Predictions of a model fitted to DFT for materials that may not exist (not calculations)

| Formula | Symmetry | Functional | Remark | Result |
|---|---|---|---|---|
| Hf6MnFe2 | Amm2 | ML-r2SCAN | - | E_f 0.0 eV atom⁻¹ |
| Rh2Sn on Ge(111) | - | ML-r2SCAN with HSE06 band edges | this method failed a lab check | n-SBH 0.7 eV |
| orthorhombic Ca2SnO4(101)/monoclinic Ba2ZnO3(001) heterostructure, coincidence cell 2 | - | ML-r2SCAN+rVV10 with HSE06 band edges | - | valence band discontinuity ΔEv (positive if higher in Ca2SnO4) -0.8 eV |
| cubic VN(100)/hexagonal Cd(0001) junction | - | ML-r2SCAN+rVV10 | this method failed a lab check | work per unit area to separate the interface into two free surfaces 0.9 J/m2 |
| amorphous Ti88Ni10Ta2 oxide | - | ML-r2SCAN with HSE06's shift | a learned potential made the glass; this method failed a lab check | predicted Tauc-plot optical bandgap 4.0 eV |
| LaScO3(001) covered by Os(0001) | - | ML-r2SCAN+rVV10 with HSE06 band edges | - | n-SBH 2.5 eV |
| SrHf0.75Sn0.25O3/LaLuO3 on KTaO3(001) | - | an ML model of a dielectric-dependent hybrid with spin–orbit coupling | this method failed a lab check | conduction band discontinuity ΔEc (positive if higher in LaLuO3) 0.9 eV |
| glassy Ca0.78Zr0.15Fe0.07 | - | ML-r2SCAN | a learned potential made the glass; the modulus is about 15% above a fully relaxed glass's | Young's modulus E 20 GPa |